Hf$_3$Zn$_{12}$CrMo$_3$W$_3$ in P1; ML-r2SCAN; ε$_2$ at 1.25 eV excluding the intraband (Drude) term: 34.2
Ta$_4$Bi$_3$Ir$_2$Au$_3$ in C2/m; ML-r2SCAN; ε$_2$ at 1.25 eV excluding the intraband (Drude) term: 27.4